Machine-learning estimates, not calculations

formula; functional; remark; result
tetragonal BiOI(001) grown on stannite Cu2CdGeTe4(001); ML-predicted r²SCAN+rVV10; -; ideal work of separation (W_sep) 0.2 J/m^2
MAX-phase Ti2AlN(0001) grown on orthorhombic Ir3Si4(100); ML-predicted r²SCAN+rVV10; -; ideal work of separation (W_sep) 4.6 J/m^2
CuPd(110) on an Al-ended 211 MAX-type Ti2AlN(0001) substrate; ML-predicted r²SCAN+rVV10; this method has passed no lab check, and failed one on pairs that react; separation work 4 J/m^2
P63/m Nb3Te4(10-10) on P63/mmc LiO(11-20); ML-predicted r²SCAN+rVV10; this method failed a lab check: work of separation; ideal work of separation (W_sep) 2 J/m^2
Fdd2 Y3Ge5(001) on Fm-3m Ni(110); ML-predicted r²SCAN+rVV10; -; ideal work of separation (W_sep) 3.3 J/m^2
Fm-3m NbN(100) on R-3m MgCN2(01-12); ML-predicted r²SCAN+rVV10; this method failed a lab check: work of separation; ideal work of separation (W_sep) 1.3 J/m^2
P213 RuSi(110) on F-43m NdPdBi(100); ML-predicted r²SCAN+rVV10; -; ideal work of separation (W_sep) 2.3 J/m^2
hexagonal Ti2GaC(0001) grown on cubic SrTl(111); ML-predicted r²SCAN+rVV10; -; ideal work of separation (W_sep) 2.4 J/m^2